Surrogate-model predictions for known or invented materials (not simulated directly):

With ML-r2SCAN+rVV10 and r2SCAN, we obtain for Sc₂Te₃ [Imm2] a largest harvesting figure of 0.52 GPa. Calculations on Pt₂BaSe₃ [P4₁2₁2] with ML-DFT (r2SCAN) yield a largest harvesting figure of 0.00 GPa. Calculations on InScSeS [P6̄m2] with ML-r2SCAN+rVV10 and r2SCAN yield a largest harvesting figure of 0.39 GPa. Calculations on Pb4As6ON12 [I-43m] with ML-r2SCAN and HSE06 yield a largest harvesting figure of 0.91 GPa. With ML-r2SCAN+rVV10 and r2SCAN, we obtain for TeAsP [P3m1] a largest harvesting figure of 1.70 GPa. With ML-r2SCAN+U and HSE06, we obtain for Ac₂Co₂Pb₅O₁₂ [C2] a largest harvesting figure of 1.96 GPa. Calculations on Sn₃Be₂Sr₃GeSe₃O₂₂ [P2₁] with ML-DFT (r2SCAN) yield a largest harvesting figure of 1.99 GPa. With ML-DFT (r2SCAN), we obtain for LaB₂O₄F [P3₂] a largest harvesting figure of 3.30 GPa. Calculations on Ga₂NiSe₃S [P1] with ML-r2SCAN+rVV10 and PBEsol+U yield a largest harvesting figure of 0.40 GPa. With ML-DFT (r2SCAN), we obtain for CaGaSiN3 [C2] a largest harvesting figure of 11.19 GPa. With ML-r2SCAN and HSE06, we obtain for As₄P₆ON₁₂ [I4̄3m] a largest harvesting figure of 0.41 GPa. With ML-DFT (r2SCAN), we obtain for Ag₂GeS₃ [Cc] a largest harvesting figure of 2.03 GPa. With ML-DFT (r2SCAN), we obtain for BeNa₃BSi₂O₈ [P2₁2₁2] a largest harvesting figure of 0.17 GPa. With ML-r2SCAN+U and HSE06, we obtain for FeZn₃Mn₈Ca₁₂O₃₂ [Imm2] a largest harvesting figure of 1.16 GPa. Calculations on BaPt2S3 [P41212] with ML-DFT (r2SCAN) yield a largest harvesting figure of 0.00 GPa. With ML-DFT (r2SCAN), we obtain for Ga(HCO₂)₃ [R3m] a largest harvesting figure of 1.50 GPa. With ML-DFT (r2SCAN), we obtain for Y(HCO₂)₃ [R3m] a largest harvesting figure of 2.13 GPa. Calculations on Ba₇Cl₂F₁₂ [P6̄] with ML-DFT (r2SCAN) yield a largest harvesting figure of 0.80 GPa. With ML-DFT (r2SCAN), we obtain for V₂ScLaO₈ [Pm] a largest harvesting figure of 1.18 GPa. Calculations on CsSrCO₃F [P1] with ML-DFT (r2SCAN) yield a largest harvesting figure of 0.19 GPa. With ML-r2SCAN+rVV10 and r2SCAN, we obtain for CdAsP [R3m] a largest harvesting figure of 0.36 GPa. Calculations on La4MnOS6 [P63mc] with ML-r2SCAN and HSE06 yield a largest harvesting figure of 1.99 GPa. Calculations on Ag₂SbSe₂N [Cmc2₁] with ML-r2SCAN+rVV10 and r2SCAN yield a largest harvesting figure of 0.73 GPa. With ML-DFT (r2SCAN), we obtain for PtCaTeO₆ [P312] a largest harvesting figure of 1.28 GPa. With ML-r2SCAN and HSE06, we obtain for La4CoOTe6 [P63mc] a largest harvesting figure of 0.53 GPa. Calculations on Cd₅B₃O₉F [Cm] with ML-DFT (r2SCAN) yield a largest harvesting figure of 12.34 GPa. Calculations on Mg4Bi6O13 [Amm2] with ML-DFT (r2SCAN) yield a largest harvesting figure of 4.56 GPa. With ML-DFT (r2SCAN), we obtain for AlIn₂Ag₃Se₆ [I4̄] a largest harvesting figure of 1.48 GPa. Calculations on PdBiSnFeHf₂ [I4̄2d] with ML-DFT (r2SCAN) yield a largest harvesting figure of 1.49 GPa. Calculations on Ca2CuO3 [Cc] with ML-DFT (r2SCAN) yield a largest harvesting figure of 3.39 GPa. Calculations on Tc₃Nb₂Ti₅Mg₃P₉O₄₄ [R3c] with ML-r2SCAN+U and HSE06 yield a largest harvesting figure of 0.64 GPa. With ML-r2SCAN+rVV10 and r2SCAN, we obtain for CsYGeS4 [P21] a largest harvesting figure of 0.24 GPa.